Calculated results with some random noise added

Within approximate DFT (r2SCAN), In hopping between interstitial positions in tetragonal O3 Sr1 Ti1 (I4/mcm, no. 140) (tetragonal, q = +3) is found to have a 3D migration barrier of 0.38 eV.

In migration by the vacancy mechanism in Si (Fd-3m) (diamond-cubic, on Si's site, paired with a vacancy of Si, charge -1) was studied in approximate DFT (r2SCAN) (remark: In r2SCAN, at the lowest form, the triplet lies only +0.02 eV from the closed shell before it relaxes, and it has a path only in the smaller cell), where its 3D migration barrier equals 2.04 eV.

Within approximate DFT (r2SCAN), B migration by the interstitial mechanism in BeO (P63mc) (wurtzite, charge -1) is found to have a (0 0 1) in-plane migration barrier of 1.42 eV.

Br hopping between interstitial positions in cubic Ga1 Sb1 (F-43m, no. 216) (zinc-blende, q = -1) was studied in approximate hybrid DFT (HSE06) (remark: In r2SCAN, at the highest saddle, a mostly filled level lies 0.26 eV above the host's conduction edge, so with that method's gap the defect may not hold this charge there), where its 3D migration barrier equals 0.92 eV.

Within approximate DFT (r2SCAN), As hopping between interstitial positions in cubic In1 P1 (F-43m, no. 216) (zinc-blende, q = +1) (remark: The lowest form's or the saddle's largest moves, in the smaller cell and then in HSE06, add up to over 0.8 Å, so HSE06's value is less sure) is found to have a 3D migration barrier of 0.5 eV.

Within approximate DFT (r2SCAN), Mg hopping between interstitial positions in cubic Cu2 O1 (Pn-3m, no. 224) (cuprite, q = +2) (remark: The lowest form's or the saddle's largest moves, in the smaller cell and then in HSE06, add up to over 0.8 Å, so HSE06's value is less sure) is found to have a 3D migration barrier of 0.19 eV.

Within approximate hybrid DFT (HSE06), Ni hopping between interstitial positions in cubic Ca1 F2 (Fm-3m, no. 225) (fluorite-type, q = 0) is found to have a 3D migration barrier of 0.5 eV.

H hopping between interstitial positions in cubic Se1 Zn1 (F-43m, no. 216) (zinc-blende, q = -1) was studied in approximate hybrid DFT (HSE06), where its 3D migration barrier equals 1.1 eV.

Zr hopping between interstitial positions in hexagonal Ga1 N1 (P63mc, no. 186) (wurtzite, q = +2) was studied in approximate hybrid DFT (HSE06), where its (0 0 1) in-plane migration barrier equals 1.94 eV.

Na hopping between interstitial positions in trigonal Ge1 O2 (P3121, no. 152) (α-quartz, q = +1) was studied in approximate DFT (r2SCAN) (remark: 1 of the search's elastic bands or relaxations gave no result, which could hide a lower path), where its migration barrier along [0 0 1] equals 0.45 eV.

H hopping between interstitial positions in cubic B1 N1 (F-43m, no. 216) (zinc-blende, q = +1) was studied in approximate hybrid DFT (HSE06), where its 3D migration barrier equals 0.21 eV.

Ta hopping between interstitial positions in cubic O3 Sc2 (Ia-3, no. 206) (bixbyite, q = +5) was studied in approximate hybrid DFT (HSE06) (remark: r2SCAN's barrier changed by -0.33 eV from the smaller supercell to the larger, so it may not be converged in the cell's size), where its 3D migration barrier equals 3.34 eV.

Ar hopping between interstitial positions in hexagonal C1 Si1 (P63mc, no. 186) (4H, q = 0) was studied in approximate DFT (r2SCAN) (remark: At the highest saddle the closed shell isn't the lowest electronic state), where its (0 0 1) in-plane migration barrier equals 1.69 eV.

N hopping between interstitial positions in trigonal O2 Si1 (P3221, no. 154) (α-quartz, q = -1) was studied in approximate DFT (r2SCAN) (remark: The lowest form's or the saddle's largest moves, in the smaller cell and then in HSE06, add up to over 0.8 Å, so HSE06's value is less sure), where its 3D migration barrier equals 1.2 eV.

C migration by the interstitial mechanism in SiGe (F-43m) (ordered zinc-blende, charge 0) was studied in approximate DFT (r2SCAN), where its 3D migration barrier equals 0.78 eV.

Diffusion of the F_O-V_O complex in tetragonal Hf1 O4 Si1 (I41/amd, no. 141) (zircon-type, q = +1) was studied in approximate hybrid DFT (HSE06), where its 3D migration barrier equals 4.16 eV.

Within approximate DFT (r2SCAN), diffusion of the Cr_Zr-V_Zr complex in cubic N1 Zr1 (Fm-3m, no. 225) (rock-salt) (remark: The lowest form has the vacancy as far from the guest as the definition allows, so they may repel, and be kept together only by the definition) is found to have a 3D migration barrier of 3.72 eV.

Diffusion of the Ca_Zn-V_Zn complex in hexagonal O1 Zn1 (P63mc, no. 186) (wurtzite, q = -2) was studied in approximate hybrid DFT (HSE06), where its (0 0 1) in-plane migration barrier equals 1.05 eV.

Pd hopping between interstitial positions in cubic Al5 O12 Y3 (Ia-3d, no. 230) (garnet, q = +2) was studied in approximate DFT (r2SCAN), where its 3D migration barrier equals 0.8 eV.

Within approximate DFT (r2SCAN), B hopping between interstitial positions in hexagonal Al1 N1 (P63mc, no. 186) (wurtzite, q = -1, unpaired electrons: 2) (remark: If the spin changes on the way, to 0 unpaired electrons, the barrier in r2SCAN could be as low as 0.70 eV; In HSE06 the form with 0 unpaired electrons is 0.08 eV lower, and its own barrier is 0.64 eV) is found to have a (0 0 1) in-plane migration barrier of 2.11 eV.

Within approximate DFT (r2SCAN), Y migration by the vacancy mechanism in Al2O3 (C2/m) (θ-phase, on Al's site, paired with a vacancy of Al, charge -3) is found to have a migration barrier along [0 1 0] of 3.16 eV.

Diffusion of the Sr_Hf-V_Hf complex in monoclinic Hf1 O2 (P21/c, no. 14) (monoclinic, q = -6) was studied in approximate DFT (r2SCAN) (remark: The guest and the vacancy have formal charges of one sign, so they may repel, and be kept together only by the definition), where its (1 0 0) in-plane migration barrier equals 3.17 eV.

Diffusion of the Te_As-V_As complex in cubic Al1 As1 (F-43m, no. 216) (zinc-blende, q = 0) was studied in approximate DFT (r2SCAN), where its 3D migration barrier equals 3.08 eV.

Within approximate DFT (r2SCAN), Zr migration by the interstitial mechanism in CdTe (F-43m) (zinc-blende, charge +2, unpaired electrons: 2) (remark: The search reached its limit of time before it had tried every likely hop, so a lower path is likelier than usual; If the spin changes on the way, to 0 unpaired electrons, the barrier in r2SCAN could be as low as 0.86 eV) is found to have a 3D migration barrier of 1.03 eV.

Within approximate hybrid DFT (HSE06), Mo migration by the interstitial mechanism in ZnS (F-43m) (zinc-blende, charge 0) (remark: At the highest saddle the closed shell isn't the lowest electronic state; If the spin changes on the way, to 4 unpaired electrons, the barrier in r2SCAN could be as low as 0.73 eV; If the spin changes on the way, to 4 unpaired electrons, the barrier in HSE06 could be as low as 0.77 eV; If the spin changes on the way, to 2 unpaired electrons, the barrier in r2SCAN in the smaller cell could be as low as 1.20 eV) is found to have a 3D migration barrier of 2.2 eV.

La hopping between interstitial positions in tetragonal O2 Ti1 (P42/mnm, no. 136) (rutile, q = +3) was studied in approximate hybrid DFT (HSE06) (remark: The r2SCAN search in the smaller supercell gave a path whose top lies 0.3 eV above this path's highest saddle in that same cell; r2SCAN's barrier changed by -0.38 eV from the smaller supercell to the larger, so it may not be converged in the cell's size; In r2SCAN a form with the displaced host atom further from the guest, or the host further rearranged, lies up to 0.7 eV below the lowest compact form), where its 3D migration barrier equals 1.87 eV.

Within approximate DFT (r2SCAN), Ge hopping between interstitial positions in hexagonal Mo1 S2 (P63/mmc, no. 194) (bulk 2H, q = +2) (remark: r2SCAN's barrier changed by -0.16 eV from the smaller supercell to the larger, so it may not be converged in the cell's size) is found to have a (0 0 1) in-plane migration barrier of 1.45 eV.

Within approximate DFT (r2SCAN), Hf migration by the interstitial mechanism in GaAs (F-43m) (zinc-blende, charge +1, unpaired electrons: 3) (remark: The search reached its limit of time before it had tried every likely hop, so a lower path is likelier than usual; If the spin changes on the way, to 1 unpaired electrons, the barrier in r2SCAN could be as low as 0.88 eV) is found to have a 3D migration barrier of 2.23 eV.

Ar hopping between interstitial positions in monoclinic O2 Zr1 (P21/c, no. 14) (monoclinic, q = 0) was studied in approximate DFT (r2SCAN), where its (1 0 0) in-plane migration barrier equals 2.72 eV.

Ga hopping between interstitial positions in cubic Mg1 O1 (Fm-3m, no. 225) (rock-salt, q = +1) was studied in approximate hybrid DFT (HSE06), where its 3D migration barrier equals 2.01 eV.

Within approximate DFT (r2SCAN), Mo hopping between interstitial positions in hexagonal S2 W1 (P63/mmc, no. 194) (bulk 2H, q = +1, unpaired electrons: 5) (remark: r2SCAN's barrier changed by -0.10 eV from the smaller supercell to the larger, so it may not be converged in the cell's size) is found to have a (0 0 1) in-plane migration barrier of 0.25 eV.

Diffusion of the Se_As-V_As complex in tetragonal ordered In0.5Ga0.5As (P-4m2, no. 115) (ordered zinc-blende, q = +2) was studied in approximate DFT (r2SCAN) (remark: The guest and the vacancy have formal charges of one sign, so they may repel, and be kept together only by the definition), where its (0 0 1) in-plane migration barrier equals 2.4 eV.